Machine-learning estimates, not calculations

estimated DFT-HSE06 gives tin at a substitutional site adjacent to vanadium in an interstitial position in elemental silicon (Si) (remark: shallow levels aren't counted) a (0/+) CTL above the VBM of 1.02 eV. ML-predicted DFT-HSE06 gives the Nb_Hf–Fe_i pair in monoclinic hafnium(IV) oxide (P21/c, monoclinic) (remark: shallow levels aren't counted) a (+/2+) CTL above the VBM of 3.19 eV. ML-predicted DFT-HSE06 gives Cd on Si's site next to interstitial Na in alpha-quartz SiO2 (P3221) (remark: shallow levels aren't counted) an acceptor ionization energy (-/0) of 1.88 eV. ML-estimated DFT-HSE06 predicts that the Be_In–Nb_In pair in indium monophosphide (InP) (remark: shallow levels aren't counted) has a (0/+) CTL above the VBM of 1.01 eV. estimated DFT-r2SCAN predicts that tantalum diffusing interstitially in aluminum(III) oxide (Al2O3) (C2/m, monoclinic) (θ-phase, 2+ charge state) has a migration barrier of 1.58 eV. estimated DFT-HSE06 predicts that a vacancy of Zn next to interstitial O in zinc-blende ZnSe (F-43m) has a pair binding energy for V_Zn^{2-} + O_i^{0} -> (V_Zn-O_i)^{2-} (positive = bound) of 0.29 eV. ML-DFT-HSE06 predicts that bismuth replacing carbon adjacent to vanadium replacing silicon in 4H-carborundum (remark: shallow levels aren't counted) has a (0/+) CTL above the VBM of 1.55 eV. ML-predicted DFT-HSE06 predicts that the In_Ga–Cl_i pair in monoclinic gallium sesquioxide (remark: shallow levels aren't counted) has an acceptor ionization energy (-/0) of 3.5 eV. estimated DFT-HSE06 predicts that the C_Si–Zr_Si pair in β-trisilicon tetranitride (remark: shallow levels aren't counted) has a (4-/3-) CTL above the VBM of 5.29 eV. ML-DFT-HSE06 gives Br on O's site next to S on O's site in rhombohedral LaAlO3 (R-3c) (remark: shallow levels aren't counted) a (5+/7+) CTL below the CBM of 4.94 eV. estimated DFT-HSE06 predicts that the P_Ga–S_N pair in gallium mononitride (GaN) has a pair binding energy for P_Ga^{0} + S_N^{+} -> (P_Ga-S_N)^{+} (positive = bound) of 0.91 eV. ML-estimated DFT-r2SCAN gives V_O-mediated Se_O diffusion in germanium(IV) oxide (GeO2) (P42/mnm, tetragonal) (rutile, neutral charge state) a migration barrier of 3.81 eV. ML-DFT-r2SCAN predicts that cobalt diffusing interstitially in boron nitride (BN) (P63/mmc, hexagonal) (hexagonal, 1- charge state) has a migration barrier of 0.19 eV. ML-estimated DFT-HSE06 predicts that the Pd_Ge–Sn_Ge pair in germanium (Ge) has a pair binding energy for neutral pair from neutral constituents (positive = bound) of 0.19 eV. ML-estimated DFT-HSE06 predicts that the Ga_O–S_O pair in hafnium zirconate (HfZrO4) (Pc, monoclinic) (chemically ordered alloy) (remark: shallow levels aren't counted) has a (+/3+) CTL above the VBM of 2.72 eV. ML-DFT-HSE06 predicts that the Mg_In–S_O pair in cubic diindium trioxide (remark: shallow levels aren't counted) has a (3+/5+) CTL above the VBM of 1.1 eV. ML-estimated DFT-HSE06 gives a vacancy of O next to interstitial K in Si2N2O (Cmc21) a pair binding energy for neutral pair from neutral constituents (positive = bound) of 2.53 eV. ML-predicted DFT-HSE06 predicts that N on O's site next to Zr on Hf's site in HfSiO4 (I41/amd) has a pair binding energy for N_O^{-} + Zr_Hf^{0} -> (N_O-Zr_Hf)^{-} (positive = bound) of 0.12 eV. ML-estimated DFT-HSE06 gives ruthenium diffusing interstitially in gallium monophosphide (GaP) (2+ charge state) a migration barrier of 1.4 eV. ML-DFT-HSE06 predicts that the Ge_Zr–K_i pair in monoclinic zirconium(IV) oxide has a pair binding energy for Fermi level at the host's own trapped hole's level (positive = bound) of 0.15 eV. ML-estimated DFT-HSE06 predicts that Cl on O's site next to interstitial H in tetragonal SrTiO3 (I4/mcm) has a pair binding energy for Cl_O^{+} + H_i^{+} -> (Cl_O-H_i)^{2+} (positive = bound) of -0.08 eV. estimated DFT-HSE06 gives the As_Mg–N_i pair in magnesium monoxide (MgO) a pair binding energy for Fermi energy at mid-gap (positive = bound) of 1.81 eV. ML-estimated DFT-r2SCAN predicts that beryllium diffusing interstitially in yttrium aluminium garnet (Y3Al5O12) (Ia-3d, cubic) (garnet, 2+ charge state) has a migration barrier of 0.77 eV. ML-estimated DFT-r2SCAN predicts that Zr migration by the interstitial mechanism in CdTe (F-43m) (zinc-blende, charge +3) has a migration barrier of 1.29 eV.